# Learned estimates of DFT results for real and hypothetical materials (not first-principles results)

Task: estimate the ML-DFT (r2SCAN) result for Sr2SiO3Cl2 (I4/m, #87).
Answer: electronic polarisability 14 Å³ per formula unit